| Compound | Functional | φ_Bn [eV] |
|---|---|---|
| NiAl(110)–Li2SiO3(100) (lithium metasilicate type) interface | ML-r2SCAN+rVV10 with HSE06 band edges | 3.24 |
| Mo(110)–Ta2O5(100) (B-type pentoxide type) interface | ML-r2SCAN+rVV10 with HSE06 band edges | 1.03 |
| Co(0001)–SrO(001) (rock salt type) interface | ML-r2SCAN+rVV10 with HSE06 band edges | 2.28 |
| Rh(001)–ZrO2(110) (polar orthorhombic hafnia structure) interface | ML-r2SCAN+rVV10 with HSE06 band edges | 2.59 |
| Zn(0001)–KBr(001) (rock salt type) interface | ML-r2SCAN+rVV10 with HSE06 band edges | 2.66 |
| Au(001) on CaO(001) (rock salt structure) | ML-r2SCAN+rVV10 with HSE06 band edges | 3.43 |
| Cr(110)–Ta3N5(110) (pseudobrookite type) interface | ML-r2SCAN+rVV10 with HSE06 band edges | 0.20 |
| Ga(010)–BeAl2O4(100) (olivine type) interface | ML-r2SCAN+rVV10 with HSE06 band edges | 4.61 |
| Pb(001)–SrHfO3(001) (orthorhombic perovskite type) interface | ML-r2SCAN+rVV10 with HSE06 band edges | 2.09 |
| In(101)–Na2O(110) (antifluorite type) interface | ML-r2SCAN+rVV10 with HSE06 band edges | 0.44 |
| Ir(111)–Ca-terminated CaSnO3(010) (orthorhombic perovskite type) interface | ML-r2SCAN+rVV10 with HSE06 band edges | 1.00 |
| Ir(001)–CaTiO3(100) (orthorhombic perovskite type) interface | ML-r2SCAN+rVV10 with HSE06 band edges | 0.52 |